Surrogate-model predictions

## film of V2GaC(0001) on YB12(111)
surrogate r2SCAN+rVV10 results
work of separation: 7.7 J/m²

## Pm-3n Nb3Au(110) on Cmcm ZrGe2(010)
surrogate r2SCAN+rVV10 results
work of separation: 3.9 J/m²

## film of Fe(110) on Ta2O5(100)
surrogate r2SCAN+rVV10 results
remark: this method failed a lab check: work of separation
work of separation: 1.7 J/m²

## Fm-3m ErAs(100) on Pbca PdSe2(001)
surrogate r2SCAN+rVV10 results
remark: this method failed a lab check: work of separation
work of separation: 0.9 J/m²

## film of LaSn3(110) on HoTl(100)
surrogate r2SCAN+rVV10 results
work of separation: 2.3 J/m²

## film of PdCu3(110) on cubic C(100)
surrogate r2SCAN+rVV10 results
remark: this method failed a lab check: work of separation
work of separation: 2.7 J/m²

## film of GdNbO4(010) on tetragonal HfO2(100)
surrogate r2SCAN+rVV10 results
work of separation: 1.6 J/m²

## film of K3Sb(0001) on Ba2CaWO6(101)
surrogate r2SCAN+rVV10 results
work of separation: 1.2 J/m²